# A fitted model's guesses for known or invented materials

Cs2FeH3 (P6_3/mmc)
functional: ML-r2SCAN
r2SCAN gap without the coupling: 0.6 eV

Ta4GeC2Sb (P-6m2)
functional: ML-r2SCAN
reflectance (550 nm): 53 %

Al0.875Ga0.125As0.625P0.375/AlxGa1−xAs (x = 0.6875) heterostructure, pseudomorphic on In0.6875Al0.3125P(001)
functional: ML-HSE06+SOC
predicted first layer's gap: 1.7 eV

Rb2NaLiSe2 (Ibam)
functional: ML-r2SCAN+rVV10
predicted least direct gap: 2.9 eV

C18H22Cl4N6O4Pt (P-1)
functional: ML-r2SCAN+rVV10 shifted to the HSE06 gap
refractive index at long wavelengths: 1.8

Ti10Bi3Sb3 (P-62m)
functional: ML-r2SCAN
density: 7.7 g/cm³

TiNb8VSi2 (C2/m)
functional: ML-r2SCAN
highest plasma frequency: 3.3 eV

Au3Sn2Pd (Cmmm)
functional: ML-r2SCAN
reflectance (650 nm): 74 %

gallium sesquioxide (R-3c), Co incorporated on the Ga sublattice, at the chemical potential limit most favorable to the defect
functional: ML-r2SCAN with HSE06 band edges
remark: further charges may be stable
formation energy with Fermi level at valence band top (charge +1): -1.0 eV

MnTi2O6 (C2/m)
functional: ML-r2SCAN+U+rVV10
predicted least direct gap: 1.6 eV

tantalum diantimonide (001) deposited on LaAsTe(101)
functional: ML-r2SCAN+rVV10 with HSE06 band edges
remark: this method failed a lab check
hole barrier: 0.4 eV

MgBeCu6H12Cl4O12 (P-3m1)
functional: ML-r2SCAN+U+rVV10
magnon bandwidth: 18 meV

MnScInAlO6 (P-1), at a temperature of 300 K
functional: ML-r2SCAN
median free path (heat carriers): 50 nm

Al2Ag3(PO4)3 (C2/c)
functional: ML-r2SCAN+SOC
conduction spin splitting: 0 meV

YMgNiAl (I4/mmm)
functional: ML-r2SCAN
mean sound speed: 3.2 km/s

ZrCu2Al5 (I4/mmm)
functional: ML-r2SCAN
highest plasma frequency: 5.6 eV